According to ML-r²SCAN, Zn4RhNi3 in Pmmm has a plasma frequency of 5.1 eV. At the ML-r²SCAN level, GaLaCa3Sb4 in Pmmm shows a plasma frequency of 1.4 eV. At the ML-r²SCAN level, Rh2Ni6Cr in C2/m shows a plasma frequency of 3.9 eV. At the ML-r²SCAN level, TiRhSi in Pnma shows a plasma frequency of 2.6 eV. At the ML-r²SCAN level, RhP5 in Pmma shows a plasma frequency of 1.9 eV. At the ML-r²SCAN level, CrMn3SiTeS6 in P21/m shows a plasma frequency of 1.0 eV. According to ML-r²SCAN, Ag2PtPd8 in C2/m has a plasma frequency of 4.2 eV. According to ML-r²SCAN, Rh4SmB4 in P4/nmm has a plasma frequency of 3.4 eV. At the ML-PBEsol, from the Fermi surface level, Sr7Sb3O2 in I4/mmm shows a mean plasma frequency of 2.0 eV. According to ML-r²SCAN, AlFe4Sc in P-6 has a plasma frequency of 3.3 eV. At the ML-r²SCAN level, Zn6Fe6Hf in Immm shows a plasma frequency of 3.6 eV. According to ML-r²SCAN, Zn6PdAl in P4/mmm has a plasma frequency of 7.8 eV. According to ML-r²SCAN, Ni3SiB in C2/m has a plasma frequency of 3.7 eV. According to ML-r²SCAN, Rh6Hf2C in Fm-3m has a plasma frequency of 4.1 eV. At the ML-r²SCAN level, SrScRh4 in F-43m shows a plasma frequency of 4.6 eV. According to ML-r²SCAN, GaCu9W2 in P4/mmm has a plasma frequency of 4.5 eV. At the ML-r²SCAN level, NiRhSb4 in P21/c shows a plasma frequency of 3.1 eV. At the ML-r²SCAN level, La4BiIr3RuPb in P4/mmm shows a plasma frequency of 3.4 eV. At the ML-r²SCAN level, Ga2Fe5Si3W5 in P63/mmc shows a plasma energy in r2SCAN of 1.8 eV. According to ML-r²SCAN, NiNbTaP in P21/m has a plasma frequency of 3.4 eV. According to ML-r²SCAN, Pb3Pt4Ca2 in C2/m has a plasma frequency of 3.5 eV. At the ML-r²SCAN level, Ti9ZnS16 in Pc shows a plasma frequency of 1.2 eV. At the ML-r²SCAN level, SnFeHf in P-62m shows a plasma frequency of 1.9 eV. At the ML-r²SCAN level, Sc3CSb in Pm-3m shows a plasma frequency of 4.0 eV.